{"compound": "CsTiSO4(AsO4)", "space_group": "P3", "method": "ML-DFT (r2SCAN)", "electronic permittivity by r2SCAN": 2.91}
{"compound": "monolayer InSe on Ir(100)", "method": "ML-r2SCAN+rVV10", "unrelaxed work of separation [J/m²]": 2.04}
{"compound": "trigonal SrMg2Bi2(0001) on top of orthorhombic Au2O3(110), lattice match 2", "method": "ML-r2SCAN+rVV10 with HSE06 band edges", "valence offset (film less substrate) [eV]": 1.47}
{"compound": "triclinic HfZrO4(101) [baddeleyite (-101)] deposited on orthorhombic TiSi(001)", "method": "ML-r2SCAN+rVV10", "remark": "this method failed a lab check", "work of separation [J/m²]": 1.81}
{"compound": "RaCa2Tm2Ga4O12", "space_group": "Amm2", "method": "ML-DFT (r2SCAN)", "static dielectric constant": 17.2}
{"compound": "YB3O6", "space_group": "Ibam", "system": "Mg on Y's site", "method": "ML-hybrid DFT (HSE06)", "remark": "further charges may be stable", "transition level above valence band (0/-1) [eV]": 0.74}
{"compound": "Ca2Ge2ZnSe5", "space_group": "I-4m2", "system": "(102) surface, from the bulk band edges", "method": "ML-r2SCAN+rVV10", "ionization energy [eV]": 4.39}
{"compound": "TiIn2Sn", "space_group": "I4/mmm", "system": "(001) surface", "method": "ML-DFT (r2SCAN)", "work function [eV]": 4.15}